Estimates, from a fitted model

For each compound: ML-estimated fundamental band gap [eV]; ML-estimated highest phonon frequency [THz]; ML-estimated high-frequency dielectric constant; ML-estimated modulus of rigidity [GPa]
InB4N5 = 4.0, 41.1, 4.50, 127
AgI₀.₅Br₀.₅ = 2.5, 3.89, 4.22, 5.4
KAsP₂S₆ = 2.8, 17.5, 4.97, 8.9
MgLi₂GeS₄ = 3.4, 13.4, 4.20, 18.4
Fe₀.₉₉Co₀.₀₁N = 0.67, 17.6, 13.9, 66
Na₄Zn₃Ag₆Ge₃S₁₄ = 2.6, 12.7, 5.2, 17.3
SrBi₂O₄ = 3.1, 19.2, 4.66, 19.4
RbTa₀.₃V₀.₇K₂Se₄ = 1.8, 11.1, 4.31, 7.0
BaNiSeO = 0.77, 15.5, 6.5, 25.5
Cu₀.₇₃Ag₀.₀₀₁I₁.₂₆₉ = 1.6, 5.44, 6.3, 8.8
BaPrLiS3 = 3.0, 10.0, 5.2, 29.1
Mg2GaAgSe4 (I-42m) = 2.4, 9.08, 5.2, 17.2
CsPrO₂ = 4.0, 12.9, 3.87, 35.2
Ba₅As₃ = 0.62, 4.67, 10.4, 16.6
Ge₁.₉Sn₀.₁TeSe = 0.68, 5.87, 24.7, 15.5
BaRh₂(V₂O₇)₂ = 1.4, 28.0, 4.87, 34.4